largely disordered Sr3Nb electrode on Al2O3, with 7 interfacial O atoms per nm²; ML-r²SCAN (remark: a learned potential made the glass); unrelaxed work of separation 2.47 J/m^2
tetragonal TlInAsS4 (121) (I-4, no. 82); ML-r²SCAN; surface energy γ 0.16 J/m^2